Estimated by a model fitted to DFT

cubic NbO(100) with a tetragonal NbRu(101) overlayer / ML-estimated r²SCAN+rVV10 / work of separation 4.6 J m-2
I4/mmm Pt2Si(101) on Immm Nb3B4(001) / ML-estimated r²SCAN+rVV10 / work of separation 4.1 J m-2
tetragonal Ni2B(101) with a hexagonal C(0001) overlayer / ML-estimated r²SCAN+rVV10 / work of separation 0.6 J m-2
orthorhombic Sr3As4(110) with a cubic HfW2(100) overlayer / ML-estimated r²SCAN+rVV10 (remark: this method failed a lab check: work of separation) / work of separation 2.9 J m-2